# Estimates from a network trained on simulations for real and hypothetical materials (not first-principles results)

[ML-r2SCAN with HSE06 band edges] potassium hexafluoroarsenate [R-3m, no. 166], fluorine-site oxygen, at the allowed chemical potentials that minimize its formation energy (remark: further charges may be stable): defect formation energy with E_F halfway between the VBM and CBM = 1.98 eV
[ML-r2SCANh] Re2MgGeN4 [Pc, no. 7]: electronic dielectric constant = 11.5
[ML-r2SCAN+rVV10 with HSE06 band edges] NdS(100)/Lu2Si2O7(110) interface, fit 2 (remark: this method failed a lab check; 4f levels left out): n-type barrier height = 1.15 eV
[ML-r2SCAN] LuAgTe2 [P-1] (remark: without LO-TO splitting): top zone-centre optical mode = 151 1/cm